Predictions of a model fitted to DFT for possibly hypothetical materials

Co4Sn3Te15Pt6 [Cmmm] by ML-r2SCAN+rVV10 -> volumetric mass density 8.88 g/cm³
Zn8MnGa15O32 [C2/m] by ML-r2SCANh -> volumetric mass density 6.07 g/cm³
LaHg5Al2 [Pnma] by ML-DFT-r2SCAN -> volumetric mass density 10.7 g/cm³
HfTi3N2S2 [P3m1] by ML-DFT-r2SCAN -> volumetric mass density 6.70 g/cm³